Surrogate-model predictions

## orthorhombic Sr₃SiO(001) with a rhombohedral AlF₃(101̄4) overlayer
ML-r²SCAN+rVV10 results
work of separation: 0.86 J/m2